Neural-network predictions for materials that may not exist

Calculations on a lithium substitutional on zinc in ordered ZnTe0.75Se0.25 (space group P-43m, cubic) with ML-r2SCAN+rVV10 with HSE06 band edges (remark: further charges may be stable) yield a charge-state transition level (0/−1) referenced to the VBM of 0.07 eV. With ML-r²SCAN, we obtain for the (11-20) surface plane of Fe2Al (space group P-3m1, trigonal) a H adsorption energy (r2SCAN) of -0.68 eV. Calculations on amorphous 50.4Ta2O5·30.9HfO2·12.2Al2O3·6.5SiO2 with ML-r2SCAN+rVV10 (remark: a learned potential made the glass) yield a density of 7.21 g/cc. With ML-r²SCAN, we obtain for the (311) surface plane of ScHfOsIr (space group F-43m, cubic) a surface energy σ of 2.68 J/m². Calculations on the SiO2/Zr3Nb interface with ML-r²SCAN (remark: a learned potential made the glass; this method failed a lab check) yield an eWF of 3.68 eV. Calculations on TlAl2As3 (space group Cc, monoclinic) with ML-r2SCAN+rVV10 yield an E_f of -0.37 eV/atom. Calculations on 2L-NbCa2Se3 with ML-r2SCAN+rVV10 (remark: this method failed a lab check) yield a work of adhesion (Wad) of 0.343 J/m². Calculations on the (2-1-13) surface plane of Pt4Ge3Bi2Te3 (space group R3, rhombohedral) with ML-r²SCAN yield a surface energy σ of 0.81 J/m². With ML-r2SCAN+rVV10, we obtain for CsAuF3 (space group P6522) a modulus of elasticity in shear of 10.1 GPa. Calculations on V(110) on ZrSi2(001) (C49 structure) with ML-r2SCAN+rVV10 (remark: this method failed a lab check) yield a separation work of 4.29 J/m². With ML-G0W0 with spin-orbit coupling, we obtain for Ca2PBr (space group Pmma, orthorhombic) a predicted VBM–CBM gap of 2.76 eV. With ML-r2SCAN with HSE06 band edges, we obtain for a nitrogen substitutional on oxygen in ordered MgSn0.25Ge0.75O3 (space group I-42m, tetragonal) (remark: further charges may be stable) a charge-state transition level (0/−1) referenced to the VBM of 2.52 eV. With ML-r²SCAN, we obtain for the (100) surface plane of Sc2Nb15Fe3Re (space group Pmma, orthorhombic) a work function φ of 4.32 eV. Calculations on crystalline Hf3TiN4 on amorphous ZrO2 with 7 O/nm² between them with ML-r²SCAN (remark: a learned potential made the glass; this method failed a lab check) yield an eWF of 4.27 eV. Calculations on the B1 NaI(100)/rhombohedral BiFeO3(11-20) heterojunction with ML-r2SCAN+rVV10 with HSE06 band edges yield a ΔEv (NaI relative to BiFeO3) of 0.70 eV. Calculations on 1L-SnSe2 in contact with Al(100) with ML-r2SCAN+rVV10 yield an unrelaxed W_sep of 5.86 J/m². With ML-r2SCAN with HSE06 band edges, we obtain for an aluminum substitutional on silicon in NaCa2Si3O8(OH) (space group P-1, triclinic) (optimal growth conditions for forming the defect) (remark: further charges may be stable) an E_form (EF at midgap) of 0.01 eV. Calculations on the (11-22) surface plane of CaAl2 (space group P-3m1, trigonal) with ML-r²SCAN yield a surface energy σ of 0.91 J/m². With ML-r2SCAN+rVV10 with HSE06 band edges, we obtain for the orthorhombic KAs(001)/cubic PbSe(110) heterojunction, lattice match 3 a ΔEv (KAs relative to PbSe) of 0.72 eV. With an ML model of a dielectric-dependent hybrid+SOC, we obtain for β-Lu2O3/β-Al0.25In0.5Ga1.25O3 on β-Al0.25Ga1.75O3(010) (remark: this method failed a lab check) a ΔEv (β-Lu2O3 relative to β-Al0.25In0.5Ga1.25O3) of 0.40 eV. Calculations on the (001) surface plane of Pt5AlP (space group P4/mmm, tetragonal) with ML-r²SCAN yield a surface energy σ of 1.45 J/m². With ML-GGA-PBEsol, we obtain for Sr2RhPtZn (space group P4/mbm, tetragonal) a modulus of elasticity in shear of 29.0 GPa. Calculations on VAu2 in contact with 3C-SiC(110) with ML-r2SCAN with HSE06 band edges (remark: this method failed a lab check) yield a Schottky barrier height for electrons of 0.46 eV. Calculations on MgCo4Al8 (space group I4/mmm, tetragonal) with ML-r²SCAN yield a bulk modulus K of 130 GPa. With ML-r2SCAN, quasi-harmonic to first order, we obtain for Nb4CoGe (space group I422) a direction-averaged linear expansion coefficient αL(300 K) computed with the r2SCAN functional of 7.1 ×10⁻⁶ K⁻¹. Calculations on CuPd(110) deposited on rhombohedral trifluoride-structured AlF3(01−12) with ML-r2SCAN+rVV10 with HSE06 band edges yield a Schottky barrier height for electrons of 2.16 eV. Calculations on the In0.1875Al0.75Ga0.0625As0.1875P0.8125–InAsP (P content 75%) heterointerface, strained to InP (001) with ML-HSE06+SOC (remark: this method failed a lab check) yield a ΔEc (InAs0.25P0.75 relative to In0.1875Al0.75Ga0.0625As0.1875P0.8125) of -0.29 eV. Calculations on Na4PdP2S8 (space group P-1) with ML-HSE06 yield a predicted VBM–CBM gap of 2.82 eV. Calculations on the (110) surface of La2Ni3RhSi4 (space group P-4m2) with ML-LDA yield a work function φ of 3.91 eV. Calculations on NiIr4 (space group Ima2, orthorhombic) with ML-r²SCAN yield a bulk modulus K of 335 GPa. Calculations on cubic RuAl(100)/anti-Ruddlesden–Popper Ca4Bi2O(001), lattice match 2 with ML-r2SCAN+rVV10 (remark: this method failed a lab check) yield an ideal work of separation (W_sep) of 2.50 J/m². With ML-r2SCAN+rVV10, we obtain for TlCeCuSe3 (space group Cmcm, orthorhombic) (temperature: 300) a mean κ_lat at 300 K with no phonon–isotope scattering (r2SCAN phonon BTE) of 1.05 W/(m·K).